Estimates from a network trained on simulations:

We ran ML-r2SCAN and HSE06 on the rubidium potassium palladium fluoride RbK₂PdF₅ (P4/mbm, #127) and found that its static permittivity is 6.6.
We ran ML-r2SCAN with HSE06's shift on Ta₀.₃₄Ti₀.₂₈Nb₀.₂₁La₀.₁₇Ox glass (remark: a learned potential made the glass; this method failed a lab check) and found that its estimated Tauc gap is 4.32 eV.